All results below come from a machine-learned surrogate that estimates what the named method would give; none is a calculation or measurement. Some random noise has been added.

When Au(111) deposited over 1/4 ML of Cl on B-terminated ReB2(0001) (remark: this method has passed no lab check, and failed one on pairs that react) is treated with ML-r2SCAN+rVV10, the film-substrate work of separation (including relaxation, with the impurity remaining on the surface where it is more stable) is about 0.5 J m-2.
For the 1NN complex of the V_Se defect with Si substituting for Se in 1L MoSe2, we find the ML-HSE06 binding energy (energy released when two neutral defects form a neutral pair) to be 1.5 eV.
ML-HSE06 puts the binding energy Eb for neutral defects (positive = bound) for Ba on Mg's site next to interstitial Nb in MgO (Fm-3m) at about 2.16 eV.
This section concerns a single O interstitial at the Si(110) face beneath a layer of Mo3Ga (remark: an idealized interface), whose interfacial segregation energy (energy at the preferred interface site, taking the semiconductor interior as zero) in ML-r2SCAN is about -0.41 eV.
[ML-r2SCAN] The best-site segregation energy (interface minus semiconductor interior) for Zn substituting for Ge at the interface that Ge(111) forms with TaSi2 (remark: an idealized interface) is -0.7 eV.
Note that the ML-r2SCAN interfacial segregation energy (energy at the preferred interface site, taking the semiconductor interior as zero) for Ta3Au on Si(110) with interstitial Sc at the interface (remark: an idealized interface) is about -4.1 eV.
In this work, the E_bind for neutral pair from neutral constituents (energy released on pairing) for the F-Hf pair (F_{i}–Hf_{i}) in cubic BAs at the ML-HSE06 level is 1.9 eV.
The predicted binding energy of the complex for neutral pair from neutral constituents (positive if bound) for Ga on Cu's site next to interstitial Cu in Cu2O (Pn-3m), using ML-HSE06, is 0.7 eV.
The table lists the ML-r2SCAN+rVV10 relaxed work of separation for Ag(111) on CaMoO4(112) with 1.3e15 B atoms per square centimetre trapped beneath the film (remark: this method failed a lab check: a work of adhesion's change between two substrates) as 1.1 J m-2.
The value we adopt for the ML-HSE06 binding energy (positive if they attract) (between neutral defects) of a scandium–tungsten defect pair (Sc_Si–Wᵢ) in elemental silicon is 1.9 eV.
If ML-r2SCAN is used for the Li interstitial where Ta0.8B0.2O2.3 meets Si3Ge(001) (remark: an idealized interface; a learned potential made the glass), the resulting interfacial dopant segregation energy is about -3.0 eV.
